Estimates, from a fitted model

compound | ML-estimated band gap E_g [eV]
Bi2Te0.67S2.33 | 0.42
Ba4CuNb4O15 | 2.73
Li3Y0.75La0.25As2 | 0.96
Cs2Na3S7Y3 | 3.22
CsNbS3 | 1.28
Ba0.95Sr0.05F2 | 10.41
P2_1/c OPRu | 1.51
C2O4Sr3 | 4.67
Cs4H6Mn | 3.26
La0.05Cu0.01Bi1.95Te3 | 0.20
CsZn2BBr1.94Cl0.06O3 | 5.94
Ni0.06Co0.94O | 2.97
Br2Ca3Mg2O4 | 5.92
Gd4S4Se4Ti | 0.55
MoNaO6PdSm | 1.55
K0.15Li0.85HC2O2 | 3.81
Se0.95O0.05 | 1.89
P2_1/c H6C4BrN3O4 | 3.59
terbium(III) selenide (Tb2Se3) | 1.77
Ga4S12SiSr4 | 3.60
P2/c Ag2CsGeRbSe4 | 2.11
K2O3Ru | 0.68
Li2MgGe0.2Sn2.8S8 | 2.15
Al2Pb0.6S4Sn0.4 | 2.61
Pn-3m Cu1.15Zn0.85O | 2.10
AgGaSc4Se10Zn2 | 1.43
Bi4Na2Te7 | 0.24
AlN5Zr3 | 2.30
selane (H2Se) (Pbcm) | 4.13
CuGa3Rb2Se6 | 1.72
BCl2CsS3Zn2 | 4.99
Ba0.83Sr0.17O | 4.10